{"compound": "KBaBO3", "space_group": "C2/m, #12", "method": "ML-HSE06 hybrid DFT", "estimated E_g [eV]": 5.2}
{"compound": "a-Ti38.3O32.1N29.6", "method": "ML-r2SCAN meta-GGA", "remark": "a learned potential made the glass", "static dielectric constant": 37}
{"compound": "Ta3Se2", "space_group": "I4/mmm", "system": "(001) surface", "method": "an ML model of the study of adsorption in HSE06 (starting from r2SCAN's structures)", "energy of adsorption of CO from the Heyd–Scuseria–Ernzerhof (HSE06) functional [eV]": -0.1}
{"compound": "CsCu2GaO4 (120) surface", "space_group": "Pmn21, #31", "method": "ML-r2SCAN meta-GGA", "surface energy [J/m^2]": 0.5}